These calculated values have been blurred a little, so none is exact

| Crystal | System | Functional | Remark | Result |
|---|---|---|---|---|
| m-hafnium dioxide | In-Zr pair (In(Hf)–Zr(Hf)) | approximate HSE06 | - | association energy ((In(Hf)-Zr(Hf))′ formed from In(Hf)′ + Zr(Hf)^×, energy released on pairing) 0.15 eV |
| antiferrodistortive strontium titanium oxide | vacancy-vacancy pair (V(O)–V(Ti)) | approximate HSE06 | sensitive to the host's soft mode; the perfect host can distort, which the reference lacks; the host may rearrange around v_O–v_Ti(+2); a lower state of v_O–v_Ti(+2) may be missing; the host may rearrange around v_Ti(0); v_Ti can rearrange into a lower defect | association energy ((V(O)-V(Ti))^•• formed from V(O)^•• + V(Ti)^×, energy released on pairing) 0.79 eV |